Predictions of a model fitted to DFT for real and hypothetical materials (not simulated directly)

When BaIn2Se4 (space group Pnma, orthorhombic) is calculated with ML-r2SCAN+rVV10, the hole effective mass is 1.10 m0.
When the FePt2SbO8 (0 1 0) surface (space group Cmmm, orthorhombic) is calculated with an ML model of the study of adsorption in HSE06+D4 (starting from r2SCAN's structures), the adsorption energy ΔE_H calculated with HSE06+D4 is -1.91 eV.